{"compound": "Sr0.5Ca0.5TiO3/Ba0.5Pb0.5HfO3 on KTaO3(001)", "method": "an ML model of a dielectric-dependent hybrid with spin–orbit coupling", "remark": "this method failed a lab check", "hole barrier from the first layer into the second [eV]": -0.36}
{"compound": "interface of Ca0.5Ba0.5ZrO3 with Na0.5K0.5NbO3 (substrate: BaZrO3(001))", "method": "an ML model of a dielectric-dependent hybrid with spin–orbit coupling", "remark": "this method failed a lab check", "hole barrier from the first layer into the second [eV]": -0.73}
{"compound": "SrGe(PO4)2", "space_group": "I222", "system": "Al(Ge) center, in the growth limit that most favours this defect", "method": "ML-r2SCAN with HSE06 band edges", "remark": "further charges may be stable", "formation energy with Fermi level in mid gap [eV]": -0.17}
{"compound": "cubic TmMg(100)/fcc Ni(100) junction", "method": "ML-r2SCAN+rVV10", "remark": "this method failed a lab check", "work of separation [J/m²]": 3.87}
{"compound": "Mo3Ir2C(211) slab", "space_group": "P4_132", "method": "ML-DFT (r2SCAN)", "work function [eV]": 4.44}
{"compound": "amorphous As23K14Sb16Se47", "method": "ML-DFT (r2SCAN)", "remark": "a learned potential made the glass", "static dielectric constant": 16.5}
{"compound": "Sr4Nb2O9", "space_group": "P6_3/m", "method": "ML-DFT (r2SCAN)", "static dielectric constant": 15.1}
{"compound": "Tl(0001)/AlF3(11−20) interface", "method": "ML-r2SCAN+rVV10", "remark": "this method failed a lab check", "work of separation [J/m²]": 0.21}
{"compound": "Sr2ZnN2", "space_group": "I4/mmm", "system": "Li(Zn) center, in the growth limit that most favours this defect", "method": "ML-r2SCAN with HSE06 band edges", "remark": "further charges may be stable", "formation energy with Fermi level in mid gap [eV]": 1.09}
{"compound": "IrCuZn", "space_group": "C2/m", "method": "ML-DFT (r2SCAN)", "remark": "without LO-TO splitting", "highest zone-center phonon frequency [cm-1]": 250}
{"compound": "Sc3Tc15Sn7Os9(101) slab", "space_group": "I4/mcm", "method": "ML-DFT (r2SCAN)", "surface energy [J/m2]": 2.01}
{"compound": "YC2 on β-Ga2O3(001)", "method": "ML-DFT (r2SCAN)", "interface energy [J/m²]": -1.87}
{"compound": "ZnGaPS", "space_group": "Pca2_1", "system": "Al(Zn) center", "method": "an ML model of the study of a defect (r2SCAN, against HSE06's band edges, with one trapped carrier's self-interaction removed)", "remark": "further charges may be stable", "defect's formation energy in mid-gap, under the growth that favours it [eV]": 0.20}
{"compound": "LiPd6S", "space_group": "P-3", "method": "ML-DFT (r2SCAN)", "phonon-limited resistivity at 300 K [μΩ cm]": 40.6}
{"compound": "CrZr2O7", "space_group": "P2_1/c", "method": "ML-DFT (r2SCAN)", "formation energy [eV/atom]": -2.88}
{"compound": "cubic RbCl(110)/cubic C(100) junction", "method": "ML-r2SCAN+rVV10 with HSE06 band edges", "valence offset (film less substrate) [eV]": -0.86}
{"compound": "amorphous La46Mg39Hf15 oxide", "method": "ML-DFT (r2SCAN)", "remark": "a learned potential made the glass", "static dielectric constant": 20.4}
{"compound": "BaTa7O9", "space_group": "P4/mmm", "method": "ML-DFT (r2SCAN)", "formation energy [eV/atom]": -2.52}
{"compound": "Lu2WO6", "space_group": "P2/c", "system": "H(i) center", "method": "ML-DD-RSH-CAM", "remark": "further charges may be stable", "transition level above valence band (+1/0) [eV]": 4.43}
{"compound": "Nb3Al/a-ZrO2 gate stack, with 4.5 interfacial O atoms per nm²", "method": "ML-DFT (r2SCAN)", "remark": "a learned potential made the glass", "unrelaxed work of separation [J/m²]": 3.21}
{"compound": "Tl2GeO5", "space_group": "C2/c", "system": "(10-1) surface", "method": "ML-DFT (r2SCAN)", "ionization energy [eV]": 7.26}
{"compound": "Ti2Fe2GeIrAl2", "space_group": "P-4m2", "method": "ML-DFT (r2SCAN)", "formation energy [eV/atom]": -0.56}
{"compound": "Pt(001) on V2O5(001) (shcherbinaite structure)", "method": "ML-r2SCAN+rVV10 with HSE06 band edges", "electron barrier [eV]": 0.51}
{"compound": "Sr2MgP2", "space_group": "Cmc2_1", "method": "ML-DFT (r2SCAN)", "estimated band gap [eV]": 1.68}